Estimates from a network trained on simulations for known or invented materials (not calculations).

compound	symmetry	system	functional	remark	result
GaAs	F-43m	Cd on Ga's site	ML-HSE	further charges may be stable	E(-/0) - E_VBM 0.02 eV
Ca4S3	R-3m	-	ML-HSE	-	predicted band gap 0.00 eV
Co3Te	P4/nmm	(001) face	ML-r²SCAN	-	electron work function 4.26 eV
Cs5Ba3SiP9	Pnma	-	ML-r²SCAN+rVV10	-	rigidity modulus 14.1 GPa
Cd2OS	I-42d	diffusion of interstitial Cd, ion charge: 2, path: the easiest	ML-HSE06 on a learned potential's paths	-	barrier height for migration 0.34 eV
DyBi2O4I	P4/mmm	Sn atom occupying a Bi lattice site (Sn_Bi)	ML-HSE	further charges may be stable; 4f levels left out	E(-/0) - E_VBM 1.26 eV
Ca12In4Fe3RhS18O6	R-3c	-	ML-r²SCAN	-	total (electronic + ionic) dielectric constant 16.1
Sn3SrCu8H	Cm	-	ML-r²SCAN	-	ΔEf -0.09 eV per atom
K3Cr11S18	C2/m	-	ML-r²SCAN	-	compression modulus 59 GPa
Ag3PS4(010)/Cu2GeTe3(010) interface	-	-	ML-r²SCAN+rVV10	this method failed a lab check	work of separation 0.38 J m-2
TeSe2O6	P21/c	H interstitial defect (H_i)	ML-HSE	further charges may be stable	E(0/+) - E_VBM 1.97 eV
TiPt9Ga2	P1	-	ML-r²SCAN	-	predicted band gap 0.00 eV
interface of Ca0.5Pb0.5TiO3 with KTaO3 grown on KTaO3(001)	-	-	an ML model of a dielectric-dependent hybrid + SOC	this method failed a lab check	conduction band lineup (KTaO3 measured from Ca0.5Pb0.5TiO3) 0.10 eV
Ti2SnO6	C2/c	-	ML-r²SCAN	-	total (electronic + ionic) dielectric constant 30.7
Na(110) on LaScO3(100) (orthorhombic perovskite structure)	-	-	ML-r²SCAN+rVV10	this method failed a lab check	work of separation 0.64 J m-2
interface of NaTaO3 with KTaO3 grown on BiSc0.75In0.25O3(001)	-	-	an ML model of a dielectric-dependent hybrid + SOC	this method failed a lab check	conduction band lineup (KTaO3 measured from NaTaO3) -0.34 eV
Ca2GeP2	P21/c	(001) face	ML-r²SCAN+rVV10	-	specific surface energy 0.83 J m-2
Ba8Sr4Zr3O18	I4/mmm	-	ML-HSE	-	predicted band gap 4.15 eV
SrNiTi2O6	C2/c	-	ML-r²SCAN+U and HSE06	-	total (electronic + ionic) dielectric constant 11.0
Zn2Mn3O8	P4332	-	ML-r²SCAN+U	-	rigidity modulus 65 GPa
calcium selenogallate	Fddd	Ca vacancy defect (Vac_Ca), in the growth that favours it most	ML-r²SCAN with HSE06 band edges	further charges may be stable	defect formation enthalpy with the Fermi energy at midgap 0.31 eV
glassy Al2O3–SiO2–Ta2O5–MgO (32.6 mol% Al2O3, 44.4 mol% SiO2, 15.6 mol% Ta2O5, 7.4 mol% MgO)	-	-	ML-HSE	a learned potential made the glass	predicted electronic gap counting tail states 5.06 eV
monolayer BiOBr on Pt(100)	-	-	ML-r²SCAN+rVV10 with HSE06 band edges	this method failed a lab check	electron injection barrier -0.15 eV
Ca3Al3NSi2O14	P321	diffusion of interstitial Ca, ion charge: 2, path: the easiest	ML-r²SCAN on a learned potential's paths	-	barrier height for migration 0.42 eV
LiBa2Ge3	P6/mmm	-	ML-r²SCAN	-	plasma frequency ωp 1.86 eV
NaAmP2S6	P-1	Na-on-P antisite defect (Na_P), in the growth that favours it most	ML-r²SCAN with HSE06 band edges	further charges may be stable	defect formation enthalpy with the Fermi energy at midgap 2.11 eV
Hf4Pb2C3	P-3m1	-	ML-r²SCAN, quasi-harmonic to first order	-	αV/3 at 300 K (r2SCAN) 8.8 ppm/°C
amorphous Ga42In40Sn18 oxide	-	-	ML-r²SCAN+rVV10	a learned potential made the glass	formation energy -1.86 eV per atom
V6Mg5Mo	Immm	-	ML-r²SCAN	-	compression modulus 77 GPa
InAs(100)/PdGa interface	-	-	ML-r²SCAN with HSE06 band edges	this method failed a lab check	electron injection barrier -0.31 eV
ScNbB4	Pmmm	(101) face	ML-r²SCAN	-	electron work function 3.89 eV
interface of GaAs0.625Sb0.375 with In0.625Ga0.375As grown on GaAs(001)	-	-	ML-HSE06 + SOC	this method failed a lab check	conduction band lineup (In0.625Ga0.375As measured from GaAs0.625Sb0.375) -0.57 eV